Properties predicted by machine learning for real and hypothetical materials

We ran ML-r2SCAN meta-GGA on Y2GeS in I41/amd and found that its B0 is 78 GPa.

When Nd4Sc2O9 (neodymium scandium oxide) in P2_1/c is calculated with ML-r2SCAN meta-GGA, the hole effective mass mh* is 7.1 m0.